Surrogate-model predictions

ML-predicted HSE06 gives the Zn_{Si}–Hᵢ pair in quartz (SiO₂) [P3₂21] (remark: shallow levels aren't counted) a transition level above valence band (+1/0) of 0.74 eV.
ML-estimated HSE06 predicts that S on C's site next to S on C's site in 4H-SiC [P63mc] (remark: shallow levels aren't counted) has a transition level above valence band (+2/+1) of 2.72 eV.
estimated HSE06 gives the Cᵢ–Siᵢ pair in Si a binding energy (positive if they attract) (C_i(0) + Si_i(+1) → C_i–Si_i(+1)) of 3.22 eV.
ML-predicted HSE06 gives the complex formed by a F interstitial and a vanadium interstitial in monoclinic HfO₂ [P2₁/c] (remark: shallow levels aren't counted) a transition level above valence band (0/-1) of 4.28 eV.
ML-estimated HSE06 predicts that the Be_{In}–N_{O} pair in bixbyite In₂O₃ [Ia3̄] (remark: shallow levels aren't counted) has a transition level above valence band (+1/-1) of 2.4 eV.
ML-r²SCAN gives Au hopping between interstitial positions in Ge (q=-1) a migration barrier of 0.49 eV.
ML-HSE06 predicts that the C_{O}–S_{O} pair in baddeleyite (ZrO₂) has a binding energy (positive if they attract) (C_O(+6) + S_O(+2) → C_O–S_O(+8)) of -0.7 eV.
surrogate r²SCAN gives Ga hopping between interstitial positions in GeO₂ [P4₂/mnm] (rutile, q=+1) a migration barrier of 0.66 eV.